Properties predicted by machine learning for materials that may not exist:

| Compound | Space group | Functional | Result |
|---|---|---|---|
| monoclinic Zn₂OBrCl | No. 12 | ML-r2SCAN+rVV10 | valence-band separation E_v1 − E_v2 0.112 eV |
| Y4Ta10NbInRh5 | P4/mmm | ML-r²SCAN | localized surface plasmon resonance quality factor −ε_1/ε_2 at 633 nm 0.10 |